A machine-learned model estimated all of the following values to approximate the stated functional; they are not calculations or measurements. Some random noise has been added.

For the relaxed separation work of the CuZn (110)-on-GaN (10-10) (wurtzite structure) interface carrying a sheet density of 4.1e14 O atoms per cm² (remark: this method failed its lab check), ML-r2SCAN+rVV10 yields about 1.5 J/m^2.
Question: For a defect pair of substitutional Ga on the Si site and substitutional Bi on the Si site in zinc-blende carborundum, what is the binding energy Eb (neutral defects, energy released on pairing) in ML-HSE06? Answer: 2.0 eV.
In ML-HSE06, the E_bind (isolated defects minus complex) for neutral pair from neutral constituents associated with O on Ge's site next to interstitial Ni in zinc-blende SiGe (F-43m, an ordered alloy) is 1.8 eV.
Based on ML-r2SCAN+rVV10, the work of adhesion (energy per area to part the interface into relaxed surfaces, leaving the impurity where the energy is lower) for a film of Rh (001) on Ga₂O₃ (11-20) (corundum structure) with B at a dose of 6.5e14 cm^-2 at the interface (remark: this method failed a lab check: a work of adhesion's change between two substrates) is estimated at 1.9 J/m^2.
Going by ML-HSE06, the interstitial trapping energy for an extra H atom between lattice sites bound to a complex of one vacancy and two Ga on adjoining lattice sites in diamond-cubic Ge (remark: all defects neutral) should be about 2.24 eV.
Density functional theory with ML-r2SCAN puts the relaxed separation work (lower of the values for leaving the impurity on the film or on the substrate) for a film of Ru (0001) on Sr-terminated SrSnO₃ (010) (orthorhombic perovskite structure) with Mg at 0.20 monolayer coverage at the interface (remark: not checked against measurements) at 1.1 J/m^2.
In this work, the dopant segregation energy (best interface site relative to the semiconductor interior, negative if the interface is preferred) for one Sn atom in place of a host Si atom at the interface that Si (110) forms with BaGe₆ (remark: an idealized interface) at the ML-r2SCAN level is -0.38 eV.
